Estimated by a model fitted to DFT

- film of hexagonal PdTe(0001) on rhombohedral Sr3V2O8(01-12): ML-estimated r2SCAN+rVV10 (remark: this method failed a lab check: work of separation) work of interfacial separation 0.58 J/m2
- Pnma IrSi(010) on I41/amd Sn(110): ML-estimated r2SCAN+rVV10 work of interfacial separation 2.32 J/m2
- P-3m1 Ta2C(0001) on R-3m CsICl2(01-12): ML-estimated r2SCAN+rVV10 (remark: this method failed a lab check: work of separation) work of interfacial separation 2.49 J/m2
- Im-3m Ra(110) on Fm-3m La(100): ML-estimated r2SCAN+rVV10 work of interfacial separation 0.87 J/m2